Surrogate-model predictions

compound & space group & case & theory & remark & result \\
\hline
Hf0.5Zr0.5O2 in hafnia's polar orthorhombic form, with Hf and Zr in alternate (001) planes & - & Br_O substitutional defect immediately neighbouring the F-on-O substitution & ML-HSE06 & shallow levels aren't counted & (+4/+2) level measured from the valence band maximum 0.62 eV \\
bixbyite In2O3 & - & first-neighbour pair formed by Na at a site normally held by In and Ta at a site normally held by In & estimated HSE06 & shallow levels aren't counted & thermodynamic charge transition level (+1/0) from the valence band 0.45 eV \\
α-quartz GeO2 & - & Ge vacancy beside a V_Ge vacancy & surrogate HSE06 & shallow levels aren't counted & transition level above valence band (-2/-4) 4.69 eV \\
2H-AlN & - & complex of tungsten substituting for aluminum and a Zn_Al substitution & estimated HSE06 & shallow levels aren't counted & transition level above valence band (0/-1) 4.41 eV \\
monoclinic ZrO2 & - & La occupying one Zr site as a nearest neighbour of an interstitial Na atom & ML-HSE06 & shallow levels aren't counted & transition level above valence band (+2/+1) 0.27 eV \\
polar orthorhombic HfO2 & - & Se-on-O substitution adjacent to an extra N atom between lattice sites & surrogate HSE06 & shallow levels aren't counted & transition level above valence band (-2/-3) 5.81 eV \\
rutile SnO2 & - & I on O's site next to Nb on Sn's site & ML-predicted HSE06 & shallow levels aren't counted & transition level above valence band (+4/+2) 0.2 eV \\
α-Al2O3 & - & substitutional Mg on the Al sublattice paired with an extra, interstitial Cr atom & ML-predicted HSE06 & shallow levels aren't counted & E(+2/+1) − E_VBM 2.18 eV \\
bulk hexagonal BN & - & 1NN complex of Zn occupying one B site with a vacancy on the N sublattice & surrogate HSE06 & shallow levels aren't counted & 0/-1 charge-state transition energy above the VBM 4.34 eV \\
hafnon, HfSiO4 & - & Ti on Hf's site next to W on Si's site & estimated HSE06 & shallow levels aren't counted & -2/-3 ionization level above the VBM 6.69 eV \\
diamond & - & B in place of one C atom paired with a vacant C site & surrogate HSE06 & shallow levels aren't counted & transition level above valence band (+1/0) 0.94 eV \\
zinc-blende InP & - & beryllium interstitial paired with interstitial hydrogen & estimated HSE06 & shallow levels aren't counted & +3/+1 charge-state transition energy above the VBM 0.16 eV \\
rhombohedral LaAlO3 & R-3c & Zr_La substitutional defect and Re on the La sublattice on neighbouring sites & ML-predicted HSE06 & shallow levels aren't counted & energy of the +4/+3 transition above the valence band top 1.55 eV \\
quartz (SiO2) & P3221 & complex of a Ga_Si substitution and Sn replacing a Si atom & ML-predicted HSE06 & shallow levels aren't counted & transition level above valence band (0/-1) 1.58 eV \\
Si2N2O & Cmc21 & nearest-neighbour configuration of an extra Cu atom between lattice sites and C substituting for N & surrogate HSE06 & shallow levels aren't counted & +2/+1 charge-state transition energy above the VBM 0.38 eV \\
bulk 2H-MoS2 & - & first-neighbour pair formed by an extra Cu atom between lattice sites and an interstitial C atom & ML-predicted HSE06 & shallow levels aren't counted & ε(+2/+1) above the valence band maximum 0.1 eV \\